Machine-learning estimates, not calculations

Task: estimate the surrogate r²SCAN+rVV10 result for a Pm-3m ScAl3 (110)/Pm-3m SmRh (110) junction.
Answer: work of separation 2.7 J/m²

Task: estimate the surrogate r²SCAN+rVV10 result for an I4/mmm Mn2Au (001)/Pm-3m TiRu (110) junction.
Answer: work of separation 4 J/m²

Task: estimate the surrogate r²SCAN+rVV10 result for a P213 PdGa (111)/Cmcm TiSi2 (010) junction.
Answer: work of separation 3.3 J/m²

Q: What does surrogate r²SCAN+rVV10 give for a P-6m2 WC (11-20)/I4/mcm Ta5Si3 (101) junction?
A: The work of separation is 5.5 J/m².

Q: What does surrogate r²SCAN+rVV10 give for an I41/amd Zr9S2 (001)/Fm-3m Rh (100) junction?
A: The work of separation is 5.4 J/m².

Q: What does surrogate r²SCAN+rVV10 give for an I-43d Cu15Si4 (100)/Pm-3m LaPb3 (100) junction?
A: The work of separation is 2.1 J/m².

Q: What does surrogate r²SCAN+rVV10 give for a P63/mmc Ti3Al (20-21)/F-43m ZnSe (110) junction (remark: this method failed a lab check: work of separation)?
A: The work of separation is 2.1 J/m².

Q: What does surrogate r²SCAN+rVV10 give for an Imm2 Cu2SnTe3 (121)/P-6m2 WN (0001) junction?
A: The work of separation is 2.4 J/m².

Task: estimate the surrogate r²SCAN+rVV10 result for a Fd-3m LaPt2 (100)/P-3m1 PtSe2 (0001) junction.
Answer: work of separation 1.4 J/m²

Task: estimate the surrogate r²SCAN+rVV10 result for a P21/m Ta2Se3 (10-1)/I4/mcm W5Si3 (100) junction.
Answer: work of separation 1.4 J/m²

Task: estimate the surrogate r²SCAN+rVV10 result for a C2/c CaAl4O7 (11-1)/Pmc21 ScAlN2 (010) [wurtzite (10-10)] junction.
Answer: work of separation 2 J/m²

Q: What does surrogate r²SCAN+rVV10 give for a R-3 Pd20Te7 (11-20)/P-62m TaN (10-10) junction?
A: The work of separation is 3.2 J/m².